Machine-learning estimates for known or invented materials.

Crystal, Theory, Remark, Young's modulus [GPa]
non-crystalline As0.27Te0.08Se0.43S0.22, ML-r2SCAN+rVV10, a learned potential made the glass, 14.2
non-crystalline Ge0.05Te0.6Se0.29S0.06, ML-r2SCAN+rVV10, a learned potential made the glass, 17.5
non-crystalline Ga0.33Si0.14B0.53, ML-r²SCAN, a learned potential made the glass; the modulus is about 15% above a fully relaxed glass's, 129
non-crystalline In0.04Ge0.11As0.11Te0.74, ML-r2SCAN+rVV10, a learned potential made the glass, 20.0